* BaZrBr2Cl4 (P2_1/m): ML-r2SCAN shifted to the HSE06 gap + spin-orbit coupling n(0) 1.92
* GdY3Sn4Bi4O20 (P-1): ML-r2SCAN shifted to the HSE06 gap n(0) 2.14
* MgSeO4·H2O (C2/c): ML-r2SCAN shifted to the HSE06 gap n(0) 1.63
* Cs3CaCd2Br9 (P-3m1): ML-r2SCAN+rVV10 shifted to the HSE06 gap n(0) 1.86
* SrZnAsF (P4/nmm): ML-r2SCAN shifted to the HSE06 gap n(0) 2.69
* Bi6ZnO8(TeO4)2 (C2): ML-r2SCAN shifted to the HSE06 gap n(0) 2.23
* RbYMnSe3 (P21/m): ML-r2SCAN+rVV10 shifted to the HSE06 gap n(0) 2.24
* Cd2MgO3 (Imm2): ML-r2SCAN shifted to the HSE06 gap n(0) 2.00
* HfOSe (C2): ML-r2SCAN+rVV10 shifted to the HSE06 gap n(0) 2.62
* Tl4AuI3 (C2): ML-r2SCAN+rVV10 shifted to the HSE06 gap n(0) 2.79
* C12H26N2O10 (P-1): ML-r2SCAN+rVV10 shifted to the HSE06 gap n(0) 1.570
* Fr3S2O6F3 (P6_3/mmc): ML-r2SCAN shifted to the HSE06 gap n(0) 1.550
* K2TlRhCl6 (R-3): ML-r2SCAN+rVV10 shifted to the HSE06 gap n(0) 1.95
* C2H8N6NiGa2 (P2_1/c): ML-r2SCAN+rVV10 shifted to the HSE06 gap n(0) 1.77
* Y2AlBO6 (I4/mmm): ML-r2SCAN+U shifted to the HSE06 gap n(0) 1.92
* CsSrMnO6 (C2): ML-r2SCAN+U+rVV10 shifted to the HSE06 gap n(0) 1.95